Estimates, from a fitted model

For each compound: ML-estimated fundamental band gap [eV]; ML-estimated Debye temperature [kelvins]; ML-estimated formation enthalpy [eV/atom]; ML-estimated melting point T_m [K]
AlF2LiSe6 = 2.1, 220, -1.10, 692
CeCsGeSe4 = 2.2, 160, -1.39, 1286
CsZr0.78W1.22O6 = 3.7, 300, -2.70, 1657
In3NaSe6SnTe7 = 1.2, 170, -0.39, 800
MgSe0.92S0.08 = 4.4, 370, -1.53, 1752
Al3NaSe5 = 3.5, 220, -1.17, 1144
Nd0.02Dy0.98ClO = 5.6, 310, -3.44, 1727
As6Cd9Cl11Cs2Tl3 = 2.1, 160, -0.91, 839
CLa2N2O2 = 4.3, 290, -2.33, 1901
P42/mnm Si0.87Sn0.13O2 = 7.0, 1000, -2.89, 1639
OPTa = 1.0, 420, -1.78, 1979
Pb0.78La0.22Mo6O8 = 1.1, 360, -1.70, 1682
P6/mmm MgB1.64C0.36 = 1.7, 1000, -0.29, 2001
C2/c Pr0.6Sm0.4B3O6 = 6.6, 560, -3.07, 1485
BiGeSe3 = 0.66, 190, -0.34, 937
BaTi0.9Mn0.1O3 = 2.9, 420, -3.35, 1761
K4O13Sc2Si4 = 6.4, 570, -3.15, 1681
Cr2O6Pb = 1.5, 310, -1.70, 1173
Sr0.2Ba5.8MnN5 = 0.61, 200, -0.78, 1299
R-3m AgNdTe2 = 1.2, 180, -1.10, 1390
Ho0.94Gd0.06YO3 = 5.9, 450, -3.93, 2493
NaBaInSe3 = 2.6, 190, -1.43, 1154
BeInTe3Y = 0.9, 180, -0.85, 1215
Na0.9P0.1AlSi = 0.9, 380, -0.21, 1024